Machine-learning estimates, not calculations

compound	space group	case	theory	result
baddeleyite-type hafnium oxide	-	defect pair of a lutetium substitutional on hafnium and an aluminum substitutional on hafnium	estimated HSE06 hybrid DFT	binding energy (positive if they attract) (Fermi level at the host's own trapped hole's level) 1.02 eV
gallium nitride	-	defect pair of a hafnium substitutional on gallium and an iron substitutional on gallium	surrogate HSE06 hybrid DFT	binding energy (positive if they attract) (between neutral defects) 1.14 eV
wurtzite AlN	P63mc	O on N's site next to Sr on Al's site	surrogate HSE06 hybrid DFT	binding energy (positive if they attract) (Fermi level at mid-gap) 1.59 eV
diamond cubic Si	Fd-3m	interstitial Cr next to interstitial H	surrogate HSE06 hybrid DFT	binding energy (positive if they attract) (Fermi level at the conduction band's bottom) 1.61 eV
HZO	Pc	defect pair of a titanium substitutional on hafnium and a selenium substitutional on oxygen, an ordered alloy	ML-HSE06 hybrid DFT	binding energy (positive if they attract) (Fermi level at the conduction band's bottom) 0.54 eV
theta-alumina	-	defect pair of a zirconium substitutional on aluminum and a tin substitutional on aluminum	ML-HSE06 hybrid DFT	binding energy (positive if they attract) (Sn_Al(-1) + Zr_Al(-1) → Sn_Al–Zr_Al(-2)) 0.6 eV
IGZO	P2/m	defect pair of an yttrium substitutional on indium and a magnesium substitutional on zinc, an ordered alloy	surrogate HSE06 hybrid DFT	binding energy (positive if they attract) (between neutral defects) 0.02 eV
β-Ga2O3	C2/m	Br on O's site next to S on O's site	ML-estimated HSE06 hybrid DFT	binding energy (positive if they attract) (Br_O(+1) + S_O(0) → Br_O–S_O(+1)) 0.06 eV
gallium arsenide	-	defect pair of hydrogen in an interstitial position and a beryllium substitutional on gallium	surrogate HSE06 hybrid DFT	binding energy (positive if they attract) (Fermi level at the conduction band's bottom) -0.12 eV
monoclinic zirconia	-	defect pair of hydrogen in an interstitial position and an iodine substitutional on oxygen	ML-predicted HSE06 hybrid DFT	binding energy (positive if they attract) (Fermi level at the conduction band's bottom) 0.33 eV
bixbyite In2O3	Ia-3	Te on O's site next to Ti on In's site	ML-estimated HSE06 hybrid DFT	binding energy (positive if they attract) (Te_O(+6) + Ti_In(+1) → Te_O–Ti_In(+7)) -0.86 eV
α-quartz silica	P3$_{2}$21	defect pair of a sodium substitutional on silicon and an aluminum substitutional on silicon	estimated HSE06 hybrid DFT	binding energy (positive if they attract) (Al_Si(-1) + Na_Si(0) → Al_Si–Na_Si(-1)) 1.19 eV
hafnon (hafnium silicate)	-	defect pair of a lutetium substitutional on silicon and an arsenic substitutional on oxygen	ML-predicted HSE06 hybrid DFT	binding energy (positive if they attract) (As_O(+3) + Lu_Si(0) → As_O–Lu_Si(+3)) 3.63 eV
zinc oxide	-	defect pair of a tantalum substitutional on zinc and an aluminum substitutional on zinc	ML-predicted HSE06 hybrid DFT	binding energy (positive if they attract) (Al_Zn(+1) + Ta_Zn(+2) → Al_Zn–Ta_Zn(+3)) -0.91 eV
beta-silicon carbide	-	defect pair of a palladium substitutional on silicon and a boron substitutional on silicon	estimated HSE06 hybrid DFT	binding energy (positive if they attract) (B_Si(-1) + Pd_Si(-1) → B_Si–Pd_Si(-2)) -0.25 eV
zinc-blende SiGe	F-43m	Mg on Ge's site next to N on Si's site, an ordered alloy	ML-predicted HSE06 hybrid DFT	binding energy (positive if they attract) (between neutral defects) 1.93 eV